Estimates for ideal, clean interfaces

ML-r2SCAN+rVV10 run on hexagonal AgCoO2(0001)/cubic C(100) interface finished: work of separation = 2.3 J/m²